Predictions of a model fitted to DFT for real and hypothetical materials:

the Re3B–AlGaN2(000-1) interface was studied in ML-r2SCAN with HSE06 band edges (remark: this method failed a lab check), where its electron barrier equals 1.5 eV.
the RhTe–4H-SiC(000-1) interface was studied in ML-r2SCAN with HSE06 band edges (remark: this method failed a lab check), where its electron barrier equals 1.5 eV.
Within ML-r2SCAN with HSE06 band edges, the Sc2Pt–AlGaAs2(110) interface (remark: this method failed a lab check) is found to have an electron barrier of 0.7 eV.
Within ML-r2SCAN with HSE06 band edges, the Zr2Rh–Ge(111) interface (remark: this method failed a lab check) is found to have an electron barrier of 0.5 eV.